Estimates, from a fitted model

Table. ML-estimated c-axis length [angstroms].
CdYGaS<sub>4</sub> (P3m1, #156), 9.74
RbCeTeS (R-3m, #166), 25.05
Eu<sub>1.5</sub>Ba<sub>1.5</sub>Sb<sub>2</sub>S<sub>4</sub>H<sub>4</sub> (I4/mmm, #139), 11.06
Mn<sub>1.66</sub>Fe<sub>0.02</sub>Sn<sub>0.25</sub>Ge<sub>0.75</sub> (P6<sub>3</sub>/mmc, #194), 6.50
Fe<sub>2</sub>HfAl<sub>9</sub> (P6/mmm, #191), 7.01
Na<sub>0.9</sub>Ag<sub>0.1</sub>TbS<sub>2</sub> (R-3m, #166), 23.81
FeSbAsO<sub>4</sub> (P4<sub>2</sub>/mbc, #135), 6.38
C<sub>4</sub>Ir<sub>4</sub>Sm (P4<sub>2</sub>/n, #86), 5.36
B<sub>4</sub>Li<sub>3</sub>O<sub>12</sub>Y<sub>3</sub> (P6<sub>3</sub>mc, #186), 9.03
Ba<sub>2</sub>OF<sub>2</sub> (P4<sub>2</sub>/nmc, #137), 8.65
Ti<sub>3</sub>SbN<sub>2</sub> (P6<sub>3</sub>/mmc, #194), 14.44
Cd<sub>2</sub>AsH<sub>4</sub>F<sub>13</sub> (P4<sub>3</sub>22, #95), 9.57
P4/nmm Na0.9Ni0.1MnBi, 8.90
TmAgSe<sub>2</sub> (P-42<sub>1</sub>m, #113), 5.24
GdTlZnO<sub>4</sub> (R-3m, #166), 20.35
KNbGe<sub>3</sub>O<sub>9</sub> (P-6c2, #188), 10.03
CuP<sub>0.05</sub>In<sub>0.95</sub>Te<sub>2.04</sub> (I4/mcm, #140), 12.51
R-3c Sr3BaPtO6, 13.13
In<sub>2</sub>Co<sub>12</sub>P<sub>7</sub> (P-6, #174), 3.957
Tl<sub>2</sub>Co<sub>3</sub>Te<sub>2</sub> (R-3m, #166), 15.76
NbMnNiSi<sub>3</sub> (P6<sub>3</sub>/mmc, #194), 8.87
K<sub>2</sub>TlCl<sub>4</sub>H<sub>4</sub>N<sub>2</sub> (P4<sub>2</sub>/mnm, #136), 10.53
P6/mmm HoFe6Ge6, 7.92
PdSb<sub>2</sub>O<sub>6</sub> (P321, #150), 5.83
R-3c TmSe6Cl3, 13.09
HoRhO<sub>3</sub> (P6<sub>3</sub>/mcm, #193), 9.80
Nd<sub>0.04</sub>Dy<sub>0.96</sub>Ni<sub>0.74</sub>Bi<sub>1.76</sub> (P4/nmm, #129), 9.70
Er<sub>5</sub>Sb<sub>3</sub>H (P6<sub>3</sub>/mcm, #193), 6.03
Tb<sub>0.4</sub>Sm<sub>0.6</sub>Ni<sub>0.74</sub>Bi<sub>1.9</sub> (P4/nmm, #129), 9.72
B<sub>4</sub>Ir<sub>4</sub>Pr (P4<sub>2</sub>/n, #86), 4.901
I4/mcm VCO3, 14.90
P4/nmm Ba2Se0.2Te0.8O, 10.84